A fitted model's guesses (not calculations).

ML-r2SCAN+rVV10 gives melt-quenched amorphous (ZnO)0.535(Al2O3)0.163(SnO2)0.302 (remark: a learned potential made the glass) a ΔE_form of -2.10 eV per atom.